Estimates, from a fitted model

Columns: ML-estimated elastic constant C12 [GPa]; ML-estimated volume per atom [Å³]; ML-estimated bulk modulus B [GPa]; ML-estimated Debye temperature [K]; ML-estimated hardness [gigapascals]
Nd3Se4 54 25.2 78 230 2.86
ZnAu0.9Ag0.1 112 15.73 125 190 2.16
Ag0.93Sn0.07 80 17.34 98 200 2.27
Rb2NaBiBr6 (Fm-3m, no. 225) 10.7 36.0 16.3 140 0.55
Pb3CoNb2O9 84 13.28 115 330 5.3
DyRh2Ge2 106 17.24 137 320 5.2
AlF2 31.8 13.49 33.3 360 4.53
Al7Mo6 106 15.03 180 500 7.8